Estimated by a model fitted to DFT

Compound & Space group & System & Method & Migration barrier [eV] \\
\hline
Cu2O & Pn-3m, cubic & interstitial P diffusion, cuprite, q=+1 & ML-HSE06 hybrid DFT & 0.89 \\
HfO2 & Pca2_1, orthorhombic & interstitial Au diffusion, polar orthorhombic, q=+1 & surrogate r2SCAN meta-GGA & 1.23 \\
GaP & F-43m & Zr migration by the vacancy mechanism, zinc-blende, on Ga's site, paired with a vacancy of Ga, charge -2 & surrogate r2SCAN meta-GGA & 2.15 \\
BeO & P6_3mc, hexagonal & vacancy-assisted diffusion of substitutional I on O sites, wurtzite, q=+3 & ML-predicted HSE06 hybrid DFT & 3.56 \\
AlLaO3 & R-3c, rhombohedral & interstitial Be diffusion, rhombohedral, q=+2 & ML-predicted r2SCAN meta-GGA & 1.39 \\
SnO & P4/nmm & Mn migration by the interstitial mechanism, tetragonal, charge +2 & surrogate r2SCAN meta-GGA & 0.65 \\
GeO2 & P4_2/mnm, tetragonal & interstitial Cr diffusion, rutile, q=0 & estimated r2SCAN meta-GGA & 1.03 \\
AlN & P63mc & Sb migration by the interstitial mechanism, wurtzite, charge +3 & ML-estimated r2SCAN meta-GGA & 2.03 \\
ZrO2 & P4_2/nmc, tetragonal & vacancy-assisted diffusion of substitutional Zn on Zr sites, tetragonal, q=-6 & surrogate HSE06 hybrid DFT & 2.59 \\
In2O3 & Ia-3, cubic & interstitial H diffusion, bixbyite, q=+1 & ML-r2SCAN meta-GGA & 0.98 \\
TiSrO3 & I4/mcm, tetragonal & interstitial H diffusion, tetragonal, q=-1 & ML-estimated HSE06 hybrid DFT & 0.9 \\
Pt & Fm-3m, cubic & vacancy-assisted diffusion of substitutional I on Pt sites, fcc & ML-r2SCAN meta-GGA & 1.34 \\
Ta & Im-3m, cubic & vacancy-assisted diffusion of substitutional Mg on Ta sites, bcc & surrogate r2SCAN meta-GGA & 0.75 \\
TaLiO3 & R3c, rhombohedral & interstitial Te diffusion, rhombohedral, q=-2 & surrogate r2SCAN meta-GGA & 1.38 \\
TaN & P-6m2, hexagonal & vacancy-assisted diffusion of substitutional B on Ta sites, WC-type & ML-r2SCAN meta-GGA & 3.08 \\
CaF2 & Fm-3m, cubic & interstitial Au diffusion, fluorite-type, q=+3 & ML-predicted r2SCAN meta-GGA & 2.22 \\